Neural-network predictions for possibly hypothetical materials (not simulated directly)

With ML-r2SCAN+rVV10, we obtain for Pt2OS (space group R3m) (at T = 300 K) a frequency ω at which the normalized cumulative κL reaches 50% of 66.1 1/cm.
Calculations on hafnium oxide phosphate (Hf2O(PO4)2) (space group P4/n) (at T = 300 K) with ML-r2SCAN yield a frequency ω at which the normalized cumulative κL reaches 50% of 63.6 1/cm.
Calculations on BaGe2B4Pb2O14 (space group P-1) (at T = 300 K) with ML-r2SCAN yield a frequency ω at which the normalized cumulative κL reaches 50% of 44.4 1/cm.
With ML-r2SCAN, we obtain for Ba3SnGe3Se (space group P1) (at T = 300 K) a frequency ω at which the normalized cumulative κL reaches 50% of 27.9 1/cm.
Calculations on Ba2HfSnO6 (space group Iba2) (at T = 300 K) with ML-r2SCAN yield a frequency ω at which the normalized cumulative κL reaches 50% of 73.0 1/cm.
With ML-r2SCAN+U, we obtain for Ti2CrSbO7 (space group Imma) (at 300 K) a frequency ω at which the normalized cumulative κL reaches 50% of 72.9 1/cm.
With ML-r2SCAN, we obtain for La9Si6O26 (space group P3) (at 300 K) a frequency ω at which the normalized cumulative κL reaches 50% of 43.4 1/cm.
With ML-r2SCAN, we obtain for GeTaO4 (space group Pmmn) (at T = 300 K) a frequency ω at which the normalized cumulative κL reaches 50% of 63.2 1/cm.
With ML-r2SCAN, we obtain for SrMg2RuH8 (space group P-1) (at 300 K) a frequency ω at which the normalized cumulative κL reaches 50% of 61.1 1/cm.
With ML-r2SCAN+rVV10, we obtain for CoAlCr4S8 (space group F-43m) (at T = 300 K) a frequency ω at which the normalized cumulative κL reaches 50% of 61.7 1/cm.
Calculations on CaNbScO6 (space group P42nm) (at T = 300 K) with ML-r2SCAN+U yield a frequency ω at which the normalized cumulative κL reaches 50% of 72.0 1/cm.
With ML-r2SCAN+rVV10, we obtain for ordered Cs0.5KNa1.5Sb (space group P213) (at T = 300 K) a frequency ω at which the normalized cumulative κL reaches 50% of 24.0 1/cm.
Calculations on CaTa2O4 (space group Pbcm) (at T = 300 K) with ML-r2SCAN yield a frequency ω at which the normalized cumulative κL reaches 50% of 93 1/cm.
Calculations on BiIn2O4 (space group P4/nnc) (at 300 K) with ML-r2SCAN+rVV10 yield a frequency ω at which the normalized cumulative κL reaches 50% of 35.4 1/cm.
With ML-r2SCAN, we obtain for BaCuSi2P3 (space group P21/m) (at T = 300 K) a frequency ω at which the normalized cumulative κL reaches 50% of 47.0 1/cm.
With ML-r2SCAN, we obtain for Sc2ZrS5 (space group I422) (at 300 K) a frequency ω at which the normalized cumulative κL reaches 50% of 50.1 1/cm.
With ML-r2SCAN+U, we obtain for MgCoF4 (space group I41md) (at T = 300 K) a frequency ω at which the normalized cumulative κL reaches 50% of 91 1/cm.
Calculations on La2ZrSe5 (space group Pnma) (at 300 K) with ML-r2SCAN yield a frequency ω at which the normalized cumulative κL reaches 50% of 40.8 1/cm.
With ML-r2SCAN, we obtain for MnBi2Se4 (space group Pnma) (at 300 K) a frequency ω at which the normalized cumulative κL reaches 50% of 23.7 1/cm.
Calculations on Ga4Sb3P (space group I-42m) (at 300 K) with ML-r2SCAN+rVV10 yield a frequency ω at which the normalized cumulative κL reaches 50% of 42.0 1/cm.
Calculations on BaSiSe3 (space group Pnma) (at T = 300 K) with ML-r2SCAN yield a frequency ω at which the normalized cumulative κL reaches 50% of 32.2 1/cm.
With ML-r2SCAN, we obtain for K3AgS2 (space group Ibam) (at 300 K) a frequency ω at which the normalized cumulative κL reaches 50% of 30.0 1/cm.
With ML-r2SCAN, we obtain for Ba3Al2N4 (space group Pnna) (at T = 300 K) a frequency ω at which the normalized cumulative κL reaches 50% of 94 1/cm.
With ML-r2SCAN, we obtain for Cu2InSbSe4 (space group R3) (at 300 K) a frequency ω at which the normalized cumulative κL reaches 50% of 22.9 1/cm.
Calculations on PtPbO3 (space group P21/m) (at T = 300 K) with ML-r2SCAN+rVV10 yield a frequency ω at which the normalized cumulative κL reaches 50% of 54.2 1/cm.
Calculations on Ca3TbRhSe6 (space group R-3c) (at 300 K) with ML-r2SCAN yield a frequency ω at which the normalized cumulative κL reaches 50% of 43.6 1/cm.
With ML-r2SCAN, we obtain for Gd3C2O7 (space group C2/m) (at T = 300 K) a frequency ω at which the normalized cumulative κL reaches 50% of 52.5 1/cm.
With ML-r2SCAN, we obtain for KNaMo2O7 (space group P-42c) (at T = 300 K) a frequency ω at which the normalized cumulative κL reaches 50% of 50.4 1/cm.
Calculations on strontium gadolinium tantalate (Sr2GdTaO6) (space group P21/c) (at T = 300 K) with ML-r2SCAN yield a frequency ω at which the normalized cumulative κL reaches 50% of 54.6 1/cm.
With ML-r2SCAN, we obtain for Ag2HgSiSe2S2 (space group C2) (at T = 300 K) a frequency ω at which the normalized cumulative κL reaches 50% of 23.9 1/cm.
Calculations on AgCo4AlSe8 (space group F-43m) (at T = 300 K) with ML-r2SCAN yield a frequency ω at which the normalized cumulative κL reaches 50% of 41.1 1/cm.
Calculations on Be3Al7AsS13 (space group P-1) (at T = 300 K) with ML-r2SCAN+rVV10 yield a frequency ω at which the normalized cumulative κL reaches 50% of 64.4 1/cm.